Read every value below as a machine-learned estimate of what the stated method would give, not as a calculation or measurement. Some random noise has been added.

The ML-predicted DFT (r2SCAN) value of the film-substrate work of separation (including relaxation, with the impurity remaining on the surface where it is more stable) for the Sn(100)/Pd2Si(11-21) interface with an amount of hydrogen equivalent to 1.08 ML (remark: not checked against measurements) is 0.5 J/m2.
Entry for B-ended ZrB2(0001) coated with Na(110), with silicon at an areal density of 6.4 nm^-2 at the boundary (remark: this method has passed no lab check, and failed one on pairs that react): ML-predicted r2SCAN+rVV10 relaxed work of separation (cost per unit area of detaching the film, with the impurity on the more favourable face) = about 1.92 J/m2.
ML-predicted DFT (r2SCAN) | Au(111) in contact with TiN(110) across an interface containing 4.6e14 atoms/cm² of hydrogen (remark: not checked against measurements) | work of separation | about 1.3 J/m2
System: Fe(110) on Sn-ended Zr2SnC(0001) with 7.3e14 atoms/cm² of nitrogen between them (remark: not checked against measurements); functional: ML-predicted DFT (r2SCAN); relaxed film-substrate work of separation: 1.0 J/m2.
Turning to Ga(010) on rutile-structured TiO2(110) with hydrogen impurities at 9.6e14 cm⁻² trapped beneath the film (remark: this method failed a lab check: a work of adhesion's change between two substrates), the ML-predicted r2SCAN+rVV10 relaxed work of separation (impurity left on the energetically preferred surface) amounts to 0.6 J/m2.
With ML-predicted r2SCAN+rVV10, the interfacial work of separation for Cu(111) on Ta-ended Ta2N(0001) with 5.5e14 fluorine atoms per square centimetre where the two meet (remark: this method has passed no lab check, and failed one on pairs that react) is about 1.74 J/m2.
For a system consisting of Ir(001) on ZnO(10-10) with silicon at 11.9 atoms per nm² where the two meet (remark: not checked against measurements), the ML-predicted DFT (r2SCAN) impurity-modified work of separation is 1.7 J/m2.
The predicted relaxed work of separation (impurity left on the energetically preferred surface) for Tl(0001) on W2C(111) with boron at a coverage of 1/2 ML trapped beneath the film (remark: not checked against measurements), using ML-predicted DFT (r2SCAN), is 1.1 J/m2.
System: Os(0001) on PtCoO2(01-12) with 7.2 atoms of fluorine per square nanometre trapped beneath the film (remark: this method has passed no lab check, and failed one on pairs that react); functional: ML-predicted r2SCAN+rVV10; work of separation after relaxation: 1.5 J/m2.
If you need the work of separation for the Ru(0001)/O-ended PdCoO2(0001) boundary decorated with 6.3e14 boron atoms per square centimetre (remark: not checked against measurements), ML-predicted DFT (r2SCAN) gives about 3.2 J/m2.
The entry for a film of AgMg(110) on TiSi-ended Ti5Si3(10-11) with 3.3 atoms of fluorine per square nanometre at the interface (remark: this method has passed no lab check, and failed one on pairs that react) records the ML-predicted r2SCAN+rVV10 work of adhesion (energy per area to part the interface into relaxed surfaces, leaving the impurity where the energy is lower) as about 1.8 J/m2.
Within ML-predicted DFT (r2SCAN), the interfacial work of separation (both surfaces relaxed, impurity retained by the one that binds it more strongly) for the CuPd(110)-on-ZnGa2O4(001) interface carrying oxygen at 1/4 monolayer coverage (remark: not checked against measurements) comes to 0.68 J/m2.
Estimated relaxed work of adhesion for the Ru(0001)/C-ended W2C(110) junction incorporating nitrogen at a coverage of 1/4 ML (remark: this method has passed no lab check, and failed one on pairs that react) (ML-predicted r2SCAN+rVV10): 3.3 J/m2.
ML-predicted DFT (r2SCAN) predicts the relaxed separation work (lower of the values for leaving the impurity on the film or on the substrate) for TaSi2(11-21) covered first with nitrogen impurities at 8.7e14 cm⁻² and then with Al(111) (remark: not checked against measurements) to be about 1.36 J/m2.
System: the Pt(111)/O-ended PtCoO2(0001) stack with chlorine at 0.43 monolayer coverage between the layers (remark: not checked against measurements); functional: ML-predicted DFT (r2SCAN); relaxed separation work (lower of the values for leaving the impurity on the film or on the substrate): 0.2 J/m2.
For CoSi2(111) covered first with an amount of fluorine equivalent to 0.43 ML and then with Bi(0001) (remark: this method has passed no lab check, and failed one on pairs that react), ML-predicted r2SCAN+rVV10 gives the work of separation after relaxation as about 0.91 J/m2.
Question: For the Nb(110)/Ti-ended Ti2AlN(0001) junction incorporating titanium at 0.70 monolayer coverage (remark: this method has passed no lab check, and failed one on pairs that react), what is the impurity-modified work of separation in ML-predicted r2SCAN+rVV10? Answer: 3.8 J/m2.
For Cu(111)/Li2SiO3(100) with 8.1e14 boron atoms per square centimetre between film and substrate (remark: this method failed a lab check: a work of adhesion's change between two substrates), the work of separation (relaxed, with the impurity staying on whichever surface gives the lower energy) at the ML-predicted r2SCAN+rVV10 level of theory is about 0.85 J/m2.
